Surrogate-model predictions

{"formula": "film of monoclinic MoO2(010) on tetragonal InBi(102)", "xc": "ML-r²SCAN+rVV10", "work of separation [J/m²]": 0.59}
{"formula": "P63/mmc LiO(10-12) on F-43m DyNiSb(110)", "xc": "ML-r²SCAN+rVV10", "work of separation [J/m²]": 3.45}
{"formula": "film of cubic Fe4N(100) on orthorhombic Ni2Si(001)", "xc": "ML-r²SCAN+rVV10", "work of separation [J/m²]": 4.65}
{"formula": "Sn(100) on PtCoO2(11−20) (delafossite structure)", "xc": "ML-r²SCAN+rVV10", "remark": "this method has passed no lab check, and failed one on pairs that react", "work of separation [J/m²]": 1.96}
{"formula": "film of cubic Ir(111) on tetragonal Hf2Ge(112)", "xc": "ML-r²SCAN+rVV10", "work of separation [J/m²]": 4.77}
{"formula": "film of orthorhombic MoGe2(100) on hexagonal ScTe(10-10)", "xc": "ML-r²SCAN+rVV10", "work of separation [J/m²]": 1.06}
{"formula": "film of D03 LaMg3(100) on pyrochlore La2Sn2O7(100)", "xc": "ML-r²SCAN+rVV10", "remark": "this method failed a lab check: work of separation", "work of separation [J/m²]": 3.8}
{"formula": "film of calcium ferrite-type SrIn2O4(001) on Nowotny–Juza LiZnN(110)", "xc": "ML-r²SCAN+rVV10", "work of separation [J/m²]": 1.58}
{"formula": "film of trigonal Ta2C(10-10) on orthorhombic Ag3Sn(100)", "xc": "ML-r²SCAN+rVV10", "work of separation [J/m²]": 3.41}
{"formula": "film of orthorhombic V2MoO8(010) on hexagonal BaAgP(11-20)", "xc": "ML-r²SCAN+rVV10", "work of separation [J/m²]": 1.46}
{"formula": "film of FeB-type ZrGe(110) on hexagonal WN(10-10)", "xc": "ML-r²SCAN+rVV10", "work of separation [J/m²]": 1.73}
{"formula": "film of rhombohedral RbLaS2(10-14) on tetragonal MnF2(101)", "xc": "ML-r²SCAN+rVV10", "work of separation [J/m²]": 0.63}